Crystal; Functional; Remark; Bond length averaged over all bonds [Å]
a-Al2O3-Y2O3-La2O3-HfO2 (molar ratio 37.2:22.1:17.7:23); ML-r2SCAN+rVV10; a learned potential made the glass; 2.159
amorphous Na55Sc23Sr22 oxynitride with 11% N; ML-r2SCAN+rVV10; a learned potential made the glass; 2.436
amorphous Te61Ti35Bi4 oxide; ML-r2SCAN+rVV10; a learned potential made the glass; 1.961
amorphous Al73Zr27 oxynitride with 59% N; ML-r2SCAN+rVV10; a learned potential made the glass; 1.963
a-Ta2O5-WO3 (molar ratio 55:45); ML-r2SCAN+rVV10; a learned potential made the glass; 1.926
a-Te45Se45As10; ML-r2SCAN+rVV10; a learned potential made the glass; 2.594
a-Ga2O3-HfO2-TiO2 (molar ratio 55:29.5:15.5); ML-r2SCAN+rVV10; a learned potential made the glass; 1.948
a-ZrO2-La2O3-Sc2O3 (molar ratio 71:19.4:9.7); ML-r2SCAN+rVV10; a learned potential made the glass; 2.247